Output of a DFT surrogate for real and hypothetical materials (not calculations).

formula & space group & case & functional & remark & result \\
\hline
1L-MoS$_2$/Re(10$\bar{1}$0) interface & - & - & ML-r2SCAN+rVV10 with HSE06 band edges & this method failed a lab check & electron barrier 0.74 eV \\
CaSnO3/NaTaO3 on Ba0.5Pb0.5TiO3(001) & - & - & an ML model of a dielectric-dependent hybrid + SOC & this method failed a lab check & electron barrier from the first layer into the second -0.24 eV \\
ScRh/3C-SiC(100) & - & - & ML-DFT-r2SCAN & - & interface energy 1.32 J/m² \\
(0001) hexagonal BaPdPb surface & P6$_3$mc, #186 & - & ML-DFT-r2SCAN & - & work function 1.83 eV \\
monoclinic Ca$_5$Si$_2$P$_{10}$ & P2$_1$/c, #14 & vacancy on the phosphorus sublattice & ML-DD-RSH-CAM & further charges may be stable & transition level above valence band (+1/0) 1.61 eV \\
InAs & F-43m & Mg on In's site & an ML model of the study of a defect (r2SCAN, against HSE06's band edges) & further charges may be stable & defect's formation energy in mid-gap, under the growth that favours it 0.59 eV \\
NiSb on Si(110), with segregated Ga & - & - & ML-DFT-r2SCAN & - & interface energy 0.60 J/m² \\
trigonal CaCO$_3$ (calcium carbonate) & P321, #150 & (0001) face, from the bulk band edges & ML-DFT-r2SCAN & - & ionization potential 6.06 eV \\